Output of a DFT surrogate for possibly hypothetical materials:

[ML-r2SCAN+rVV10] interface between Re (0001) and C (110) (diamond type) (remark: this method failed a lab check): work of separation = 5.39 J/m^2
[ML-r2SCAN+rVV10] interface between CuAu (101) and rutile-type OsO2 (110) (remark: this method failed a lab check): work of separation = 1.63 J/m^2
[ML-r2SCAN+rVV10] interface between Ni (001) and TiSi2 (001) (C54 type) (remark: this method failed a lab check): work of separation = 4.73 J/m^2
[ML-r2SCAN+rVV10] interface between Co (0001) and B-terminated aluminium diboride-type TiB2 (0001) (remark: this method failed a lab check): work of separation = 5.01 J/m^2
[ML-r2SCAN+rVV10] interface between Hf (0001) and FeB-type TiSi (110) (remark: this method failed a lab check): work of separation = 3.46 J/m^2
[ML-r2SCAN+rVV10] interface between In (101) and anti-rutile-type Ti2N (110) (remark: this method failed a lab check): work of separation = 2.59 J/m^2
[ML-r2SCAN+rVV10] interface between Cu3Au (111) and rock salt-type TiN (001) (remark: this method failed a lab check): work of separation = 1.81 J/m^2
[ML-r2SCAN+rVV10] interface between Rh (111) and V-terminated A15-type V3Si (001) (remark: this method failed a lab check): work of separation = 5.31 J/m^2